1. K3NaAg2As2 (Pm): ML-r2SCAN+rVV10 effective hole mass along the crystallographic c axis 2.62 m0
2. Ag2CuO2 (Immm): ML-r2SCAN effective hole mass along the crystallographic c axis 3.2 m0
3. ordered Ga1.5Al0.5F3 (Pna21): ML-r2SCAN+U effective hole mass along the crystallographic c axis 3.3 m0
4. C7H5F2AgO2 (P21): ML-r2SCAN+rVV10 effective hole mass along the crystallographic c axis 4.9 m0
5. Cs2BeHfS4 (Fddd): ML-r2SCAN+rVV10 effective hole mass along the crystallographic c axis 7.9 m0
6. HgZn(WO4)(OH) (Pnma): ML-r2SCAN effective hole mass along the crystallographic c axis 5.8 m0
7. SrInSbO (Pmc21): ML-r2SCAN effective hole mass along the crystallographic c axis 1.03 m0
8. Ba4Bi2O9 (P63/mmc): ML-r2SCAN effective hole mass along the crystallographic c axis 4.7 m0
9. Cs2ZrV2O8 (P-3): ML-r2SCAN effective hole mass along the crystallographic c axis 10.1 m0
10. NH4PbBr3 (R3): ML-r2SCAN effective hole mass along the crystallographic c axis 0.31 m0
11. Ac2CuAlS5 (Cmc21): ML-r2SCAN effective hole mass along the crystallographic c axis 2.19 m0
12. Sr2AgYS4 (Fmm2): ML-r2SCAN effective hole mass along the crystallographic c axis 0.91 m0
13. Ba3RaSbAsO (C2/c): ML-r2SCAN+rVV10 effective hole mass along the crystallographic c axis 0.60 m0
14. YbBi2O4F (P4/mmm): ML-r2SCAN effective hole mass along the crystallographic c axis 5.5 m0
15. CaScAsO (Pmc21): ML-r2SCAN effective hole mass along the crystallographic c axis 0.67 m0
16. Rb3Zn3AsH2I4 (P1): ML-r2SCAN+rVV10 effective hole mass along the crystallographic c axis 3.6 m0
17. ordered RbGa0.5Al0.5Te2 (I-4): ML-r2SCAN+rVV10 effective hole mass along the crystallographic c axis 0.51 m0
18. CdTlAs (Pnma): ML-r2SCAN effective hole mass along the crystallographic c axis 0.43 m0
19. C14H4N2O8Ca2 (P42/mnm): ML-r2SCAN+rVV10 effective hole mass along the crystallographic c axis 7.1 m0
20. Pb3Si2O7 (I4/mmm): ML-r2SCAN effective hole mass along the crystallographic c axis 3.7 m0
21. Pb2GeS4 (P21/c): ML-r2SCAN+rVV10 effective hole mass along the crystallographic c axis 1.47 m0
22. Tl2PdCl3F (Amm2): ML-r2SCAN+rVV10 effective hole mass along the crystallographic c axis 1.16 m0
23. YLiMgSe3 (Cmcm): ML-r2SCAN effective hole mass along the crystallographic c axis 0.50 m0
24. Ba2MoO5 (Cm): ML-r2SCAN effective hole mass along the crystallographic c axis 4.2 m0
25. Ti2FeNiSb2 (R3m): ML-r2SCAN effective hole mass along the crystallographic c axis 2.21 m0
26. NpNb9Te3I18Br6 (P1): ML-r2SCAN+rVV10 effective hole mass along the crystallographic c axis 6.6 m0
27. Tl2ZrBr6 (R-3): ML-r2SCAN+rVV10 effective hole mass along the crystallographic c axis 1.70 m0
28. BiCdO2I (P21/m): ML-r2SCAN+rVV10 effective hole mass along the crystallographic c axis 2.19 m0
29. TaBiC2O7 (P-1): ML-r2SCAN+rVV10 effective hole mass along the crystallographic c axis 1.70 m0
30. TiC2O6 (Pbcn): ML-r2SCAN+U effective hole mass along the crystallographic c axis 3.6 m0
31. SrAg2PuCl8 (P4/m): ML-r2SCAN+rVV10 effective hole mass along the crystallographic c axis 3.0 m0
32. Rb2KLaAs2 (P-1): ML-r2SCAN+rVV10 effective hole mass along the crystallographic c axis 1.60 m0